Estimates from a network trained on simulations for real and hypothetical materials (not first-principles results).

## film of orthorhombic BaSiO3(001) on rhombohedral Ge4As2Te7(0001)
ML-r2SCAN+rVV10 results
shortest distance across the interface: 3.18 Å

## MgGa2GeN4 (P-421c)
ML-DFT (r2SCAN) results
magnetization M: 0.000 μ_B/atom